ML-r2SCAN gives Hf1 N3 Ti2 [#70] a G-modulus of 185 GPa.
ML-r2SCAN predicts that C2 N2 S2 Sc3 Zr3 [#123] has a G-modulus of 126 GPa.
ML-r2SCAN predicts that Co7 Na1 O12 [#14] has a G-modulus of 79 GPa.
ML-r2SCAN predicts that C7 Ni5 W2 [#65] has a G-modulus of 128 GPa.
ML-r2SCAN gives Na1 S4 Y1 Zr1 [#44] a G-modulus of 21 GPa.
ML-r2SCAN gives Co1 Fe3 Si4 [#4] a G-modulus of 143 GPa.
ML-r2SCAN predicts that N3 S4 Te1 [#12] has a G-modulus of 5 GPa.
ML-r2SCAN predicts that Ir2 Pt1 Sn3 Y3 [#189] has a G-modulus of 58 GPa.
ML-r2SCAN predicts that Ca3 Co2 Ir1 Mg3 [#189] has a G-modulus of 28 GPa.
ML-r2SCAN predicts that Ge6 Ru7 U4 [#229] has a G-modulus of 93 GPa.
ML-r2SCAN predicts that Sb8 Se19 Si1 Sn6 [#121] has a G-modulus of 11 GPa.
ML-r2SCAN+rVV10 predicts that Bi5 Cs2 In3 K1 [#99] has a G-modulus of 9 GPa.
ML-r2SCAN gives CaCu [Cmcm] a G-modulus of 19 GPa.
ML-r2SCAN+rVV10 predicts that ordered CdTe₀.₅Se₀.₅ [#156] has a G-modulus of 13 GPa.
ML-r2SCAN+U predicts that Ca2 Cr9 Mg4 O24 [#2] has a G-modulus of 69 GPa.
ML-PBEsol gives Rh1 Sb1 Sc1 [#12] a G-modulus of 46 GPa.
ML-r2SCAN predicts that Cr₂Mo₃O₁₂ (chromium(III) molybdate) [#60] has a G-modulus of 34 GPa.
ML-r2SCAN+rVV10 gives P2 Se3 Te1 Y6 [#8] a G-modulus of 50 GPa.
ML-r2SCAN predicts that Se5 Ti3 [#1] has a G-modulus of 38 GPa.
ML-r2SCAN+U gives Hf1 O6 Th2 [#60] a G-modulus of 75 GPa.
ML-r2SCAN+rVV10 gives Pt1 Rb1 S4 V1 [#136] a G-modulus of 8 GPa.
ML-r2SCAN+rVV10 predicts that Tl6Re2TeO18 [I-42m] has a G-modulus of 32 GPa.
ML-r2SCAN predicts that Hf1 La3 N6 Tc2 [#71] has a G-modulus of 98 GPa.
ML-r2SCAN predicts that PbGd2ZrO7 [Imma] has a G-modulus of 83 GPa.